Predictions of a model fitted to DFT.

## Ag₂As₄Ca₇NaSn₆ [R3m, rhombohedral]
ML-DFT-r2SCAN results
formation energy: -0.82 eV/atom

## B6Bi [R-3m]
ML-r²SCAN, quasi-harmonic to first order results
mean linear thermal expansion at 300 K by r2SCAN: 4.3 10⁻⁶/K